{"formula": "Na2PdP", "sg": "Cmcm, orthorhombic", "xc": "ML-DFT-PBEsol", "ρ(300 K) [micro-ohm cm]": 43.8}
{"formula": "melt-quenched amorphous 77.3HfO2·22.7Ga2O3", "xc": "ML-r2SCAN+rVV10", "remark": "a learned potential made the glass", "elastic modulus [GPa]": 136}
{"formula": "Ti9Al6Ge4P8", "sg": "P3_121, trigonal", "xc": "ML-DFT-r2SCAN", "unscreened plasma frequency [eV]": 2.40}
{"formula": "W2Ni", "sg": "I4/mcm, tetragonal", "case": "(001) surface plane", "xc": "ML-RPBE", "work function [eV]": 4.69}